Source of all values: a machine-learned model estimating the named method's output, not calculations or measurements. Some random noise has been added.

Modelling Rh(111) on rutile-type IrO2(101) with 4.1 B atoms per square nanometre trapped beneath the film (remark: not checked against measurements) with ML-estimated r2SCAN, one finds that the relaxed work of adhesion is about 2.11 J/m2.
The ML-estimated HSE06 data give the defect binding energy (pair and separate parts all uncharged, positive means bound) for Pd on the Si sublattice and Cu at an interstitial site on neighbouring sites in SiGe (F-43m) as 1.5 eV.
ML-estimated HSE06 defect-defect binding energy for a complex of a single Mg atom replacing Si and an extra Mn atom between lattice sites at nearest-neighbour separation in SiGe (F-43m) (remark: all defects neutral): about 1.89 eV.
The ML-estimated r2SCAN prediction for the segregation energy of an interface between TiNi2Ga and Ge(110) containing Sb occupying one Ge site (remark: an idealized interface) is about -1.3 eV.
